Calculated results with some random noise added

Task: estimate the approximate HSE06 result for the Sc-vacancy pair (ScGa–VGa) in GaN (remark: Sc_Ga–v_Ga can rearrange into a lower defect).
Answer: association energy (isolated defects minus complex) for neutral defects 0.14 eV

Task: estimate the approximate HSE06 result for B on C's site next to Si on C's site in C (Fd-3m).
Answer: association energy (isolated defects minus complex) for neutral defects 0.7 eV

Task: estimate the approximate HSE06 result for the N-Li pair (N_{O}–Li_{i}) in m-HfO2 (remark: N_O–Li_i(+6) may not be converged; N_O(+5) may not be converged).
Answer: association energy (isolated defects minus complex) for N_{O}^5+ + Li_{i}^+ → (N_{O}–Li_{i})^6+ -0.33 eV

Task: estimate the approximate HSE06 result for the Al-N pair (AlY–NO) in cubic Y2O3.
Answer: association energy (isolated defects minus complex) for neutral defects 0.8 eV

Q: What does approximate r2SCAN give for Ru_{i} migration in zinc blende BN (F-43m) (q=+1, unpaired electrons: 1)?
A: The migration barrier for 3D diffusion is 2.02 eV.

Q: What does approximate HSE06 give for Al on Si's site next to Al on Si's site in ZrSiO4 (I41/amd) (remark: the host may rearrange around Al_Si–Al_Si(+1))?
A: The association energy (isolated defects minus complex) for Al_{Si}^0 + Al_{Si}^+ → (Al_{Si}–Al_{Si})^+ is 1.05 eV.

Task: estimate the approximate r2SCAN result for Br_{i} migration in fluorite-type CaF2 (Fm-3m) (q=-1).
Answer: barrier to migration along the (1 1 1) plane 0.25 eV

Task: estimate the approximate HSE06 result for the Li-Zn pair (LiZn–ZnGa) in InGaZnO4 (P2/m) (ordered alloy structure).
Answer: (0/−) CTL above the VBM 0.33 eV

Task: estimate the approximate HSE06 result for the Y-O pair (Y_{Al}–O_{i}) in alpha-Al2O3 (R-3c).
Answer: association energy (isolated defects minus complex) for Y_{Al}^0 + O_{i}^+ → (Y_{Al}–O_{i})^+ 0.63 eV

Q: What does approximate HSE06 give for the Te-O pair (Te_{Si}–O_{i}) in Si?
A: The association energy (isolated defects minus complex) for Te_{Si}^2+ + O_{i}^0 → (Te_{Si}–O_{i})^2+ is -0.08 eV.

Q: What does approximate HSE06 give for the Cl-Cl pair (ClTe–ClTe) in CdTe (remark: the host may rearrange around Cl_Te–Cl_Te(0))?
A: The (2+/0) CTL above the VBM is 1.52 eV.

Task: estimate the approximate HSE06 result for the B-O pair (B_{Ge}–O_{i}) in Ge.
Answer: association energy (isolated defects minus complex) for B_{Ge}^- + O_{i}^0 → (B_{Ge}–O_{i})^- 1.32 eV

Task: estimate the approximate HSE06 result for the Hf-vacancy pair (HfSi–VO) in quartz (SiO2) (P3221).
Answer: association energy (isolated defects minus complex) for Hf_{Si}^0 + V_{O}^- → (Hf_{Si}–V_{O})^- 0.85 eV

Task: estimate the approximate HSE06 result for the La-N pair (LaZr–NO) in monoclinic ZrO2 (P21/c) (remark: the host may rearrange around La_Zr–N_O(+6); La_Zr–N_O(+6) may not be converged; the host may rearrange around La_Zr(+1)).
Answer: association energy (isolated defects minus complex) for La_{Zr}^+ + N_{O}^5+ → (La_{Zr}–N_{O})^6+ 1.58 eV

Q: What does approximate HSE06 give for the Al-Be pair (AlGa–BeGa) in beta-Ga2O3?
A: The association energy (isolated defects minus complex) for Al_{Ga}^0 + Be_{Ga}^+ → (Al_{Ga}–Be_{Ga})^+ is -0.06 eV.

Q: What does approximate HSE06 give for the Al-P pair (AlSi–PSi) in β-SiC (remark: Al_Si(0) may not be converged)?
A: The association energy (isolated defects minus complex) for neutral defects is 2.48 eV.

Q: What does approximate r2SCAN give for Si migration by the interstitial mechanism in GeO2 (P3121) (α-quartz, charge 0) (remark: r2SCAN's barrier changed by +0.45 eV from the smaller supercell to the larger, so it may not be converged in the cell's size; In r2SCAN a form with the displaced host atom further from the guest, or the host further rearranged, lies up to 0.1 eV below the lowest compact form; At the highest saddle the closed shell isn't the lowest electronic state)?
A: The migration barrier for 3D diffusion is 3.59 eV.

Q: What does approximate HSE06 give for the C-vacancy pair (CO–VO) in bixbyite In2O3 (remark: the host may rearrange around C_O–v_O(+4))?
A: The (4+/0) CTL above the VBM is 1.64 eV.

Q: What does approximate HSE06 give for the Si-vacancy pair (SiAl–VN) in AlN (remark: Si_Al–v_N(+4) may not be converged)?
A: The association energy (isolated defects minus complex) for Si_{Al}^+ + V_{N}^3+ → (Si_{Al}–V_{N})^4+ is -1.54 eV.

Task: estimate the approximate HSE06 result for Cl_{i} migration in tetragonal SnO (P4/nmm) (q=+1).
Answer: barrier to migration along the (0 0 1) plane 1.5 eV

Task: estimate the approximate r2SCAN result for Cu migration by the interstitial mechanism in GaP (F-43m) (zinc-blende, charge +1).
Answer: migration barrier for 3D diffusion 0.08 eV

Q: What does approximate HSE06 give for the Al-W pair (AlHf–WHf) in ordered Hf0.5Zr0.5O2 (Pc) (ordered alloy structure)?
A: The association energy (isolated defects minus complex) for Al_{Hf}^- + W_{Hf}^2+ → (Al_{Hf}–W_{Hf})^+ is 1.22 eV.

Task: estimate the approximate r2SCAN result for N migration by the interstitial mechanism in La2O3 (P-3m1) (hexagonal, charge -3).
Answer: barrier to migration along the (0 0 1) plane 1.56 eV

Task: estimate the approximate r2SCAN result for P_{i} migration in rhombohedral YOF (R-3m) (q=-1).
Answer: migration barrier for 3D diffusion 1.14 eV